Surrogate-model predictions

According to ML-estimated HSE06, a tin atom occupying a silicon site beside a N_C substitution in 4H-SiC has a binding energy (attraction positive) for N_C(+1) + Sn_Si(0) + 2 e⁻ → N_C–Sn_Si(-1) of 0.52 eV.
At the estimated HSE06 level, the Sr_Hf-Na_i pair in polar orthorhombic HfO2 (remark: shallow levels aren't counted) shows a location of ε(+2/+1) above the valence band edge of 0.54 eV.
According to estimated HSE06, the O monovacancy paired with an extra Co atom between lattice sites at nearest-neighbour distance in θ-Al2O3 (remark: shallow levels aren't counted) has a E(+4/+3) − E_VBM of 1.44 eV.